Estimates, from a fitted model

For each compound: ML-estimated Debye temperature Θ_D [K]; ML-estimated shear modulus μ [GPa]; ML-estimated formation enthalpy [eV per atom]; ML-estimated atomic volume [Å³]
DyIrP5: 426, 76, -0.87, 17.32
CaAgBi0.85Sb0.15: 186, 25.6, -0.60, 26.1
PtSb1.41Sn0.59: 246, 48.9, -0.50, 22.8
SrGa0.4Pd0.6Ge: 258, 33.7, -0.73, 24.0
Ba3Os2O7: 336, 53, -2.21, 14.79
RbSr2NiGe2F15: 318, 22.8, -3.11, 13.99
Zr2Mn3Si: 437, 87, -0.52, 15.26
LaMn0.58Ga0.42O3: 425, 65, -3.02, 12.03
Lu15Sc22: 236, 29.4, -0.12, 26.8
BaPPd: 240, 30.5, -1.08, 24.0
TiNbTaC3: 719, 215, -0.86, 10.80
V0.88Nb0.12: 354, 41.8, -0.05, 14.32
K0.9Rb0.1MnSb: 202, 15.3, -0.45, 29.9
K(NiTe)2: 171, 13.8, -0.49, 23.7
TbTlCu4: 274, 47.3, -0.24, 15.78
PrTeSi: 257, 36.4, -1.18, 26.4